Compound & Symmetry & Method & Minimum unscreened ħω_p over polarizations [eV] \\
\hline
monoclinic SrGaSn2 intermetallic & Pc & ML-DFT (r2SCAN) & 1.7 \\
tetragonal Sr4Y2In6RhAu7 & P-4m2 & ML-DFT (r2SCAN) & 2.1 \\
monoclinic MnMoS3 (manganese molybdenum sulfide) & Cm & ML-DFT (r2SCAN) & 0.6 \\
Ba2Pt2Ga3 & C2/m & ML-DFT (r2SCAN) & 2.7 \\
monoclinic Sc2MgAg6 intermetallic & C2/m & ML-DFT (r2SCAN) & 3.7 \\
CaPd4CuSn2 & R-3m & ML-DFT (r2SCAN) & 4.5 \\
tetragonal SrNiPdAl2 intermetallic & I-4m2 & ML-DFT (r2SCAN) & 4.4 \\
MoW6Sb & Pmm2 & ML-DFT (r2SCAN) & 3.9 \\